Estimated by a model fitted to DFT

When C on the P sublattice with the Cl_i defect as its nearest neighbour in zinc-blende GaP [F-43m] is calculated with ML-HSE06, the pair binding energy for a Fermi level at the conduction band's bottom is -0.12 eV. We ran ML-HSE06 on Fe on Hf's site next to Nb on Hf's site in monoclinic HfO2 [P21/c] and found that its fixed-charge binding energy for Fe_Hf(+1) + Nb_Hf(+1) → Fe_Hf–Nb_Hf(+2) is -0.17 eV.